AuPd4 (space group I4/mmm) by ML-r2SCAN -> permittivity at 633 nm (ε2) 17.4
BaMg3Zn10InAu2 (space group Imm2) by ML-r2SCAN -> permittivity at 633 nm (ε2) 26.7
Mn6VCr6C10N (space group P-4, No. 81) by ML-r2SCAN -> permittivity at 633 nm (ε2) 24.0
Nb4MoSc5 (space group Pmmm, No. 47) by ML-r2SCAN -> permittivity at 633 nm (ε2) 20.1
La2Ga3Si3Sn2Ru2 (space group Fmmm, No. 69) by ML-r2SCAN -> permittivity at 633 nm (ε2) 24.1
Y3MgBi5 (space group P63/mcm) by ML-r2SCAN+rVV10 -> permittivity at 633 nm (ε2) 22.1
Y8AsHf3Bi4 (space group R-3m, No. 166) by ML-r2SCAN -> permittivity at 633 nm (ε2) 13.2
RhPt2In5 (space group I4/mmm, No. 139) by ML-r2SCAN -> permittivity at 633 nm (ε2) 11.4
La4SbPSe2 (space group R3m, No. 160) by ML-r2SCAN -> permittivity at 633 nm (ε2) 3.3
Zr5ZnAs3 (space group P63/mcm, No. 193) by ML-r2SCAN -> permittivity at 633 nm (ε2) 21.2
SrZr5N7 (space group Cmcm, No. 63) by ML-r2SCAN -> permittivity at 633 nm (ε2) 1.3
Ta4Mn2Ag3W (space group P63mc) by ML-r2SCAN -> permittivity at 633 nm (ε2) 25.3
K2Y2Sb2Se (space group I4/mmm, No. 139) by ML-r2SCAN+rVV10 -> permittivity at 633 nm (ε2) 6.6
Sr2Cd2NiPt (space group Pm, No. 6) by ML-r2SCAN -> permittivity at 633 nm (ε2) 15.6
Sc4RuPd (space group P4/mmm, No. 123) by ML-r2SCAN -> permittivity at 633 nm (ε2) 13.5
PdAu5P (space group P4/mmm, No. 123) by ML-r2SCAN -> permittivity at 633 nm (ε2) 14.6
ordered Si1.5Sn1.5Ir5 (space group P63/mmc, No. 194) by ML-r2SCAN -> permittivity at 633 nm (ε2) 23.4
NbIr3Ga2 (space group P4/mmm, No. 123) by ML-r2SCAN -> permittivity at 633 nm (ε2) 22.5
Y3PtCdAuIn3 (space group P-6, No. 174) by ML-r2SCAN -> permittivity at 633 nm (ε2) 22.6
Ca2ZrRh3 (space group P-3m1) by ML-r2SCAN -> permittivity at 633 nm (ε2) 11.6
Ca2AlPt2 (space group Immm) by ML-r2SCAN -> permittivity at 633 nm (ε2) 9.5
Y15InNi4Te6S3 (space group Pmmn, No. 59) by ML-r2SCAN+rVV10 -> permittivity at 633 nm (ε2) 9.7
Hf2Ga2Pd7Pt (space group I-4m2, No. 119) by ML-r2SCAN -> permittivity at 633 nm (ε2) 24.9
TiNb3Ga2La2 (space group P3m1) by ML-r2SCAN -> permittivity at 633 nm (ε2) 24.2
La2Ru2Sn (space group C2/c, No. 15) by ML-r2SCAN -> permittivity at 633 nm (ε2) 26.8
Ni2Hf2Zn (space group C2/m, No. 12) by ML-r2SCAN -> permittivity at 633 nm (ε2) 19.9
Ta3LiN (space group Cmcm, No. 63) by ML-r2SCAN -> permittivity at 633 nm (ε2) 22.3
Ag4CrTe5 (space group I4/m, No. 87) by ML-r2SCAN+rVV10 -> permittivity at 633 nm (ε2) 7.1
Mg3Zr8Al2In (space group P63/mmc, No. 194) by ML-r2SCAN -> permittivity at 633 nm (ε2) 21.9
BaSm2InGa2Pt4 (space group P4mm, No. 99) by ML-r2SCAN -> permittivity at 633 nm (ε2) 14.3
SrTbPd4Si4 (space group P4/mmm, No. 123) by ML-r2SCAN -> permittivity at 633 nm (ε2) 9.1
LaCuAu4Ga2 (space group R-3m) by ML-r2SCAN -> permittivity at 633 nm (ε2) 16.1